Estimated by a model fitted to DFT

{"formula": "CoCr2O4(110) (Fd-3m) on top of Ge(110) (Fd-3m)", "xc": "ML-estimated r2SCAN+rVV10", "interface separation energy [J m-2]": 1.63}
{"formula": "P-3m1 CaMg2N2(10-11) on Pmc21 AlGaN2(010) [wurtzite (10-10)]", "xc": "ML-estimated r2SCAN+rVV10", "interface separation energy [J m-2]": 1.17}
{"formula": "Ru(0001) (P63/mmc) on top of LaRh2(100) (Fd-3m)", "xc": "ML-estimated r2SCAN+rVV10", "interface separation energy [J m-2]": 3.63}
{"formula": "Fm-3m Pt(100) on Pm-3n W(100)", "xc": "ML-estimated r2SCAN+rVV10", "interface separation energy [J m-2]": 6.08}
{"formula": "TiGe2(010) (Fddd) on top of LaB6(111) (Pm-3m)", "xc": "ML-estimated r2SCAN+rVV10", "interface separation energy [J m-2]": 1.62}
{"formula": "VB(010) (Cmcm) on top of Ta2Si(101) (I4/mcm)", "xc": "ML-estimated r2SCAN+rVV10", "interface separation energy [J m-2]": 5.25}
{"formula": "Bi2Ru2O7(100) (Fd-3m) on top of Ir3Si(001) (I4/mcm)", "xc": "ML-estimated r2SCAN+rVV10", "interface separation energy [J m-2]": 2.18}
{"formula": "TiGa3(001) (I4/mmm) on top of TaN(10-10) (P-6m2)", "xc": "ML-estimated r2SCAN+rVV10", "interface separation energy [J m-2]": 2.36}
{"formula": "Co(0001) on ReB2(11−20) (rhenium diboride structure)", "xc": "ML-estimated r2SCAN+rVV10", "remark": "this method has passed no lab check, and failed one on pairs that react", "work of interfacial separation per unit area [J m-2]": 4.61}
{"formula": "ZrRu(100) (Pm-3m) on top of AgInS2(110) (I-42d)", "xc": "ML-estimated r2SCAN+rVV10", "remark": "this method failed a lab check: work of separation", "interface separation energy [J m-2]": 2.85}
{"formula": "PrCd(100) (Pm-3m) on top of Pt3Ge(112) (I4/mcm)", "xc": "ML-estimated r2SCAN+rVV10", "interface separation energy [J m-2]": 4.01}
{"formula": "Os(0001)/rutile-type IrO2(100)", "xc": "ML-estimated r2SCAN+rVV10", "remark": "this method has passed no lab check, and failed one on pairs that react", "work of interfacial separation per unit area [J m-2]": 3.24}
{"formula": "P63/mmc Co(10-10) on P4/mmm NbRu(101)", "xc": "ML-estimated r2SCAN+rVV10", "interface separation energy [J m-2]": 4.72}
{"formula": "PdSi(111) (Pnma) on top of Ti2GaC(0001) (P63/mmc)", "xc": "ML-estimated r2SCAN+rVV10", "interface separation energy [J m-2]": 4.49}
{"formula": "Mo5Ge3(110) (I4/mcm) on top of Ta2N(11-2-1) (P-31m)", "xc": "ML-estimated r2SCAN+rVV10", "interface separation energy [J m-2]": 3.83}
{"formula": "Fm-3m GeTe(110) on Fd-3m MgAl2O4(100)", "xc": "ML-estimated r2SCAN+rVV10", "interface separation energy [J m-2]": 0.73}
{"formula": "NdTe(100) (Fm-3m) on top of CuInO2(01-12) (R-3m)", "xc": "ML-estimated r2SCAN+rVV10", "remark": "this method failed a lab check: work of separation", "interface separation energy [J m-2]": 1.53}
{"formula": "ScTaO4(110) (P2/c) on top of Sr3SiO(100) (Pnma)", "xc": "ML-estimated r2SCAN+rVV10", "interface separation energy [J m-2]": 1.31}
{"formula": "PrCuS2(001) (P21/c) on top of HfO2(101) (P42/nmc)", "xc": "ML-estimated r2SCAN+rVV10", "interface separation energy [J m-2]": 0.96}
{"formula": "FePt(100) (P4/mmm) on top of Pt(111) (Fm-3m)", "xc": "ML-estimated r2SCAN+rVV10", "interface separation energy [J m-2]": 4.6}
{"formula": "Pbcn Mo2C(010) on Pnma Ca2Si(001)", "xc": "ML-estimated r2SCAN+rVV10", "remark": "this method failed a lab check: work of separation", "interface separation energy [J m-2]": 2.46}
{"formula": "P63/mmc Mo2GaC(10-10) on Pm-3m NiAl(110)", "xc": "ML-estimated r2SCAN+rVV10", "interface separation energy [J m-2]": 2.14}
{"formula": "CuZn(110)/B-type pentoxide-type Ta2O5(111)", "xc": "ML-estimated r2SCAN+rVV10", "remark": "this method failed a lab check: a work of adhesion's change between two substrates", "work of interfacial separation per unit area [J m-2]": 0.66}
{"formula": "Pm-3m Sc3InN(110) on Fm-3m ThGe(100)", "xc": "ML-estimated r2SCAN+rVV10", "interface separation energy [J m-2]": 1.7}
{"formula": "ZrMo2O8(001) (C2/c) on top of LaFeO3(100) (Pnma)", "xc": "ML-estimated r2SCAN+rVV10", "interface separation energy [J m-2]": 1.3}
{"formula": "Ag3Sn(100) (Pmmn) on top of SrMg2As2(0001) (P-3m1)", "xc": "ML-estimated r2SCAN+rVV10", "remark": "this method failed a lab check: work of separation", "interface separation energy [J m-2]": 0.94}
{"formula": "Au(100) (Fm-3m) on top of PdTe2(0001) (P-3m1)", "xc": "ML-estimated r2SCAN+rVV10", "interface separation energy [J m-2]": 1.45}
{"formula": "Pt2Si(112) (I4/mmm) on top of SrZnF4(001) (I41/a)", "xc": "ML-estimated r2SCAN+rVV10", "remark": "this method failed a lab check: work of separation", "interface separation energy [J m-2]": 0.5}
{"formula": "SrMg(111) (Pm-3m) on top of Tm2O2S(0001) (P-3m1)", "xc": "ML-estimated r2SCAN+rVV10", "remark": "this method failed a lab check: work of separation", "interface separation energy [J m-2]": 1.55}
{"formula": "Fe2B(211) (I4/mcm) on top of Y2C(10-14) (R-3m)", "xc": "ML-estimated r2SCAN+rVV10", "interface separation energy [J m-2]": 3.14}
{"formula": "InGaAs2(100) (P-4m2) [zincblende (110)] on top of FeP2(101) (Pnnm)", "xc": "ML-estimated r2SCAN+rVV10", "interface separation energy [J m-2]": 1.31}
{"formula": "Fddd RuGa2(010) on P-3m1 CaZn2As2(0001)", "xc": "ML-estimated r2SCAN+rVV10", "interface separation energy [J m-2]": 1.6}